Estimated by a model fitted to DFT

monoclinic NbTe2(20-1) on top of cubic GaN(111)A; ML-predicted r2SCAN+rVV10 (remark: this method failed a lab check: work of separation); work per unit area to separate the interface into two free surfaces: 1.06 J m-2
Fm-3m Fe3Al(110) on P-1 Ca2V2O7(001); ML-predicted r2SCAN+rVV10 (remark: this method failed a lab check: work of separation); work per unit area to separate the interface into two free surfaces: 1.76 J m-2
cubic PbS(110) on top of anti-bixbyite Mg3P2(110); ML-predicted r2SCAN+rVV10; work per unit area to separate the interface into two free surfaces: 1.12 J m-2
rhombohedral KPrS2(10-14) on top of cubic RbAu(110); ML-predicted r2SCAN+rVV10; work per unit area to separate the interface into two free surfaces: 0.47 J m-2
zircon-type HfSiO4(101) on top of orthorhombic P(010); ML-predicted r2SCAN+rVV10; work per unit area to separate the interface into two free surfaces: 0.55 J m-2
fcc Au(100) on top of rhombohedral Cs2O(10-14); ML-predicted r2SCAN+rVV10 (remark: this method failed a lab check: work of separation); work per unit area to separate the interface into two free surfaces: 0.74 J m-2
orthorhombic Pt2Ge3(001) on top of cubic CaO(100); ML-predicted r2SCAN+rVV10 (remark: this method failed a lab check: work of separation); work per unit area to separate the interface into two free surfaces: 1.12 J m-2
TaN(11-20) [P-6m2] on top of cubic AlP(111)A; ML-predicted r2SCAN+rVV10 (remark: this method failed a lab check: work of separation); work per unit area to separate the interface into two free surfaces: 2.22 J m-2